# Values estimated by a neural network for known or invented materials

formula; symmetry; case; method; result
Ba3Mg2Sc2As2O5; No. 139; at 300 kelvin; ML-r²SCAN; isotopically pure lattice thermal conductivity 4.3 W/(m K)
Ca4GeS5; No. 79; at 300 kelvin; ML-r²SCAN; isotopically pure lattice thermal conductivity 2.45 W/(m K)
NaCuPO4; No. 62; at 300 kelvin; ML-r²SCAN; isotopically pure lattice thermal conductivity 3.17 W/(m K)
ReAlGe; I4mm; -; ML-r²SCAN; mean lattice thermal conductivity with one isotope of each element at 300 K by the Boltzmann equation in r2SCAN 22.2 W/(m K)